{"compound": "amorphous Co58S42 oxide", "method": "ML-DFT-r2SCAN", "remark": "a learned potential made the glass", "ε_s": 8.3}
{"compound": "glassy gallium-hydrogen (88 at.% Ga and 12 at.% H, mass density 2.144 g cm⁻³)", "method": "ML-DFT-r2SCAN", "remark": "a learned potential made the glass", "ε_s": 19.3}
{"compound": "glassy Zn27.5Sn9.6Ga6.5O56.4", "method": "ML-DFT-r2SCAN", "remark": "a learned potential made the glass", "ε_s": 13.6}
{"compound": "amorphous Sn62Ga30Zn8 oxide", "method": "ML-DFT-r2SCAN", "remark": "a learned potential made the glass", "ε_s": 13.9}